Machine-learning estimates for real and hypothetical materials

Crystal; Space group; Theory; ΔH_f [eV atom⁻¹]
V6IrSb; Pm-3; ML-DFT-r2SCAN; -0.33
MgBiS4; P2/c; ML-DFT-r2SCAN; -0.59
VMg4Nb5; #123; ML-DFT-r2SCAN; 0.10
SrTaPo3; #194; ML-DFT-r2SCAN; -0.61
KNb(PO4)2; #12; ML-DFT-HSE06; -2.49
SrMg4Rh2; #136; ML-DFT-r2SCAN; -0.32
Ba3Pd4; R-3; ML-DFT-PBEsol; -0.50
Zn32O16SeS15; #82; ML-r2SCANh; -1.28
TaNb2N; #129; ML-DFT-r2SCAN; -0.75
Cs4MgTe3; #136; ML-r2SCAN+rVV10; -1.24
RaMn2SnS6; #62; ML-DFT-r2SCAN; -1.09
Cd4TiSn3Si4O20; #2; ML-r2SCAN+rVV10; -2.36